Na2ZrAs2 (P42/mcm) by ML-r²SCAN+rVV10 (remark: without LO-TO splitting) => top optical phonon 290 cm⁻¹
monolayer PtSe2 on PdTe2 by ML-r²SCAN+rVV10 with HSE06 band edges (remark: this method failed a lab check) => electron barrier 0.75 eV
zirconium-indium-silicon amorphous alloy (60 at.% Zr, 20 at.% In and 20 at.% Si) by ML-r²SCAN with HSE06's shift (remark: a learned potential made the glass; this method failed a lab check) => predicted Tauc gap 2.61 eV
RuTa/a-Al2O3 interface, with 4.5 O/nm² at the interface by ML-r2SCAN meta-GGA (remark: a learned potential made the glass; this method failed a lab check) => effective work function 4.49 eV